This document contains no calculations or measurements, only machine-learned estimates of what each named method would give. Some random noise has been added.

ML-DFT-HSE06 | the gold-nitrogen pair (Au_Ga–N_Sb) in zinc-blende gallium(III) antimonide | pairing energy (neutral defects, energy released on pairing) | 0.2 eV
The short answer is that the ML-DFT-HSE06 neutral-pair binding energy (positive when the pair is more stable than its separate neutral parts) for substitutional indium on the Te site and vanadium on the Te sublattice side by side in ML molybdenum ditelluride is about 1.1 eV.
With the ML-DFT-HSE06 functional, the complex binding energy for neutral pair from neutral constituents (energy cost of separating the pair) for substitutional Cd on the Si site adjacent to a Si vacancy defect (CdSi–VSi) in sinoite (Si2N2O) works out to about 3.54 eV.
Checked the ML-DFT-HSE06 binding energy (positive if they attract) (between neutral defects) for the complex formed by antimony at the selenium position and gold at an interstitial site in 2H-tungsten diselenide and got 0.79 eV.
Modelling the Pd-Ti pair (Pd(i)–Ti(Be)) in wurtzite BeO with ML-DFT-HSE06, one finds that the binding energy of the complex for neutral pair from neutral constituents (positive = bound) is 1.6 eV.
Next is Br on O's site next to Sc on Ge's site in rutile GeO2 (P42/mnm), where ML-DFT-HSE06 puts the pairing energy (neutral defects, positive = bound) at about 3.6 eV.
The value we adopt for the ML-DFT-HSE06 binding energy of the complex for neutral pair from neutral constituents (energy released on pairing) of a pair made of bismuth replacing tungsten and hafnium replacing tungsten in 2H-WS₂ is 0.7 eV.
Estimated pair binding energy for neutral defects (energy released on pairing) for a vacancy of O next to Bi on O's site in rutile GeO2 (P42/mnm) (ML-DFT-HSE06): 2.8 eV.
The ML-DFT-HSE06 number for the association energy for neutral defects (> 0 is attractive) of a defect pair of a substitutional ruthenium dopant and zinc at an interstitial site in carbon (C) (Fd-3m) is about 3.5 eV.
For Wᵢ-Bi_O in HfSiO₄ (I4₁/amd), the binding energy of the complex (neutral pair from neutral constituents, isolated defects minus complex) at the ML-DFT-HSE06 level of theory is about 4.7 eV.
The ML-DFT-HSE06 defect-pair binding energy (all species neutral, positive for attraction) for an adsorbed aluminum atom paired with an adsorbed carbon atom at nearest-neighbour distance in ML molybdenum diselenide is about 3.1 eV.
Note on C on O's site next to Sn on Si's site in α-quartz SiO2 (P3221): association energy (neutral pair from neutral constituents, > 0 is attractive) with ML-DFT-HSE06 is 0.5 eV.
We report the ML-DFT-HSE06 binding energy (positive if they attract) (between neutral defects) for the (Ni_Al + Si_N) complex in 2H-aluminium nitride as about 4.3 eV.
For the pair binding energy (energy of the isolated neutral defects minus that of the neutral pair) of the 1NN complex of a single titanium atom replacing W with hafnium substituting for W in ML tungsten diselenide, ML-DFT-HSE06 yields about 1.1 eV.
